CaZr4Te5 in I4/m was studied in ML-r2SCAN+rVV10, where its bare Drude plasma energy equals 2.9 eV.

NiSeCl in Pmmn was studied in ML-r2SCAN+rVV10, where its bare Drude plasma energy equals 2.9 eV.

tetragonal ScZrRuIn in P4mm, tetragonal was studied in ML-r²SCAN, where its bare Drude plasma energy equals 2.6 eV.

cubic Y6SnSi2 in P4_332, cubic was studied in ML-r²SCAN, where its bare Drude plasma energy equals 1.3 eV.

Within ML-r²SCAN, Cu2AuLa in F-43m is found to have a bare Drude plasma energy of 4.6 eV.

Within ML-r2SCAN+rVV10, tetragonal Ca2IrPd3Bi4 in P-4m2, tetragonal is found to have a bare Drude plasma energy of 3.8 eV.

orthorhombic TaPd3Te in Amm2, orthorhombic was studied in ML-r²SCAN, where its bare Drude plasma energy equals 3.3 eV.

Within ML-r²SCAN, tetragonal LiCa3Mg5Ag8Pd15 in I4/mmm, tetragonal is found to have a bare Drude plasma energy of 4.9 eV.

Within ML-r²SCAN, trigonal Nb2Co4Pd3 in P-3m1, trigonal is found to have a bare Drude plasma energy of 3.1 eV.

Within ML-r²SCAN, LaNi2Ga2 in Fddd is found to have a bare Drude plasma energy of 3.5 eV.

monoclinic SrCa2Ni3Ir3 in C2, monoclinic was studied in ML-r²SCAN, where its bare Drude plasma energy equals 2.8 eV.

monoclinic Mg5ZrAg3Au3 in C2/m, monoclinic was studied in ML-r²SCAN, where its bare Drude plasma energy equals 4.4 eV.